Machine-learning estimates for possibly hypothetical materials (not first-principles results)

At the ML-r²SCAN level, BaPrSn6Ge2 in P4/mmm shows a C_abs/V of a small sphere in water (700–1350 nm) of 2.7 μm²/μm³.
At the ML-r²SCAN+U level, the (100) surface of MnHfF6 in Fm-3m (from the bulk band edges) shows an electron affinity (EA) of 2.8 eV.
According to ML-r²SCAN, Cr4Cu5O12 in C2/m has a largest atomic magnetic moment of 2.2 Bohr magnetons.
According to ML-r²SCAN, AuPd3Ba3 in C2/m has a reflectivity for light of wavelength 550 nm of 41 %.
According to ML-r²SCAN, As3N5 in C2/c has a total IR intensity of 9634 km/mol.
At the ML-r²SCAN+rVV10 level, Mg6YLaAs6 in P63 (for T = 300 K) shows a lattice contribution to the thermal conductivity of 2.4 W/m·K.
At the ML-r²SCAN shifted to the HSE06 gap + SOC level, Pa2Ac3N5O2 in I4/mmm shows a threshold energy for direct absorption of 1 per micrometer of 2.5 eV.
At the ML-r²SCAN level, Sn4Mg3Zn2 in Cmce shows a resistivity–mean free path product along the best axis of 13 ×10⁻¹⁶ Ω m².
According to ML-r²SCAN+rVV10 and r²SCAN, InZn2AlAs2S2 in Pmma has a total IR intensity of 2465 km/mol.
According to ML-r²SCAN, NbAcCaSrO6 in P1 has a maximum d_33 over all directions of 5 pC/N.
At the ML-r²SCAN level, a neutral vacant copper site in Ta7Cu3O19 in P63/m (Cu-rich chemical potentials) shows a total magnetic moment change ΔM of 1.0 Bohr magnetons.
According to ML-r²SCAN, Be4SiSe2 in P-62m has a net spin moment of 0.00 μB per atom.